Surrogate-model predictions

Calculations on K2S (111) [Fm-3m]/NaNO3 (0001) [R-3c] with ML-estimated r2SCAN+rVV10 yield a work per unit area to separate the interface into two free surfaces of 0.34 J m-2.

With ML-estimated r2SCAN+rVV10, we obtain for Al (001) on YB6 (111) (remark: this method has passed no lab check, and failed one on pairs that react) a reversible work per unit area to separate the interface into two free surfaces of 1.63 J m-2.

Calculations on AuZn (110) [Pm-3m]/NbAu2 (10-11) [P6/mmm] with ML-estimated r2SCAN+rVV10 yield a work per unit area to separate the interface into two free surfaces of 2.97 J m-2.

Calculations on Imm2 Cu2GeTe3(010) on Fm-3m Au(110) with ML-estimated r2SCAN+rVV10 yield a work per unit area to separate the interface into two free surfaces of 1.12 J m-2.

With ML-estimated r2SCAN+rVV10, we obtain for MoSi2 (110) [I4/mmm]/Nb2GaC (0001) [P63/mmc] a work per unit area to separate the interface into two free surfaces of 4.91 J m-2.

Calculations on Pd4S (001) [P-421c]/K3AuO (110) [Pm-3m] with ML-estimated r2SCAN+rVV10 (remark: this method failed a lab check: work of separation) yield a work per unit area to separate the interface into two free surfaces of 0.78 J m-2.

Calculations on Au (111) [Fm-3m]/Ga2Te5 (121) [I4/m] with ML-estimated r2SCAN+rVV10 (remark: this method failed a lab check: work of separation) yield a work per unit area to separate the interface into two free surfaces of 0.98 J m-2.

With ML-estimated r2SCAN+rVV10, we obtain for MgH2 (100) [P42/mnm]/InBr (010) [Cmcm] a work per unit area to separate the interface into two free surfaces of 0.22 J m-2.